{"formula": "amorphous Pb51Zn49 oxide", "xc": "ML-r²SCAN+rVV10", "remark": "a learned potential made the glass", "modulus of elasticity [GPa]": 41.1}